Estimates, from a fitted model

Columns: ML-estimated thermal conductivity [W/(m K)]; ML-estimated shear modulus [GPa]; ML-estimated Debye temperature [kelvins]; ML-estimated melting point [kelvin]
Tl3SbSe4 (space group I-43m) = 0.331 7.0 111 670
PrTaS4 (space group I41/acd) = 1.17 31.1 270 1600
Y1.94Sr2.958Mg0.0022Fe0.099Mn0.0008Si3O12 = 3.18 59 516 2000
SmAgSe2 = 0.85 24.2 209 1400
Ba1.5La0.001F1.5 = 26.1 21.0 216 1400
BaCu(GeO3)2 (space group R-3) = 2.85 32.7 347 1600
NiIn2Se4 = 2.41 17.0 184 1200
BaF1.8Cl0.2 = 2.47 24.6 275 1500
Nd3YSe6 = 1.05 32.0 239 1800
Li3BiS3 = 0.93 18.3 260 1000
CsLaW2O8 (cesium lanthanum double tungstate) = 2.13 31.4 273 1500
Na0.9Li0.1OH = 2.94 15.7 392 660
WS1.6O0.4 = 41.0 44.6 253 1600
Mg0.1Mn0.9Te (space group F-43m) = 2.09 15.9 183 1300
Zr2Os12As7 = 6.5 101 320 2000
Ba6ErP5 = 0.96 21.0 211 1700
Ca5Ag6P2O5 = 2.76 40.4 295 1500
AgIn4.9Ga0.1S8 = 2.35 22.1 237 1300
BeSiP2 = 65 72 657 2000
Ca2CuS3 = 1.93 32.2 344 1500
Fe3Ge2Se6 = 3.11 20.4 209 1100
In0.3RuGe1.7 = 3.98 80 375 1500
HoSb12Os4 = 2.66 57 265 1500
KAg5Te3 = 0.210 11.1 137 1000